Estimated by a model fitted to DFT

With ML-predicted HSE06, we obtain for a titanium–potassium defect pair (Ti_Mo–K_i) in 2H-molybdenum disulfide (space group P63/mmc, #194) (remark: shallow levels aren't counted) a (1−/0) level relative to the valence band maximum of 0.25 eV.
With estimated HSE06, we obtain for a chlorine–gallium defect pair (Cl_S–Ga_S) in tungstenite (tungsten disulfide) (space group P63/mmc, #194) (remark: shallow levels aren't counted) a (1−/0) level relative to the valence band maximum of 0.92 eV.
Calculations on a carbon–yttrium defect pair (C_O–Y_Ga) in beta-gallium oxide with ML-predicted HSE06 (remark: shallow levels aren't counted) yield a (2−/1−) level relative to the valence band maximum of 3.91 eV.
With estimated HSE06, we obtain for Ge on Al's site next to interstitial O in wurtzite AlN (space group P63mc) (remark: shallow levels aren't counted) a (1−/1+) level relative to the valence band maximum of 2.54 eV.
Calculations on a lanthanum–oxygen defect pair (La_Ga–O_N) in GaN (gallium nitride) with ML-predicted HSE06 yield an E_bind (isolated defects minus complex) for La_Ga^0 + O_N^1+ -> (La_Ga–O_N)^1+ of 0.56 eV.
Calculations on Li on Be's site next to Zr on Be's site in wurtzite BeO (space group P63mc) with ML-HSE06 yield an E_bind (isolated defects minus complex) for neutral pair from neutral constituents of 6.38 eV.
With estimated r2SCAN, we obtain for diffusion of the I_Co-V_Co complex in hcp cobalt a migration barrier of 1 eV.
Calculations on a hafnium–silicon defect pair (Hf_B–Si_B) in cubic boron arsenide (space group F-43m, #216) with ML-predicted HSE06 yield an E_bind (isolated defects minus complex) for Hf_B^1+ + Si_B^1+ + e⁻ -> (Hf_B–Si_B)^1+ of -0.26 eV.